{"formula": "Ag2ThCl6", "sg": "P1", "xc": "ML-HSE06", "predicted bandgap [eV]": 4.5}
{"formula": "monoclinic sodium cesium lutetium oxide Na₂Cs₄Lu₄O₉", "sg": "C2/m, No. 12", "xc": "ML-HSE06", "predicted bandgap [eV]": 4.1}
{"formula": "RbBiMgTe3", "sg": "P21/m", "xc": "ML-HSE06", "predicted bandgap [eV]": 1.9}
{"formula": "monoclinic ordered BaHf₂.₅Ti₂.₅O₁₁", "sg": "P2₁/c, No. 14", "xc": "ML-DD-r2SCANH with spin-orbit coupling", "predicted bandgap [eV]": 5.6}
{"formula": "trigonal CaZnS₂O₈", "sg": "P3̄, No. 147", "xc": "ML-HSE06", "predicted bandgap [eV]": 7.2}
{"formula": "Rb3ZrF8", "sg": "I-42m", "xc": "ML-HSE06", "predicted bandgap [eV]": 1.6}
{"formula": "monoclinic silver chromium fluoride Ag₄CrF₇", "sg": "P2₁, No. 4", "xc": "ML-HSE06", "predicted bandgap [eV]": 2.5}
{"formula": "orthorhombic copper tantalum fluoride CuTaF₈", "sg": "C222₁, No. 20", "xc": "ML-HSE06", "predicted bandgap [eV]": 3.5}
{"formula": "hexagonal scandium indium sulfide ScInS₂", "sg": "P6₃/mmc, No. 194", "xc": "ML-HSE06", "predicted bandgap [eV]": 0.9}
{"formula": "tetragonal C₂H₁₂N₆O₈Se₂Zn", "sg": "I4̄2d, No. 122", "xc": "ML-HSE06", "predicted bandgap [eV]": 6.0}
{"formula": "Ni5SiBi", "sg": "Cmcm", "xc": "ML-HSE06", "predicted bandgap [eV]": 0.0}
{"formula": "monoclinic C₂S₂Cl₄", "sg": "P2₁/c, No. 14", "xc": "ML-HSE06", "predicted bandgap [eV]": 4.2}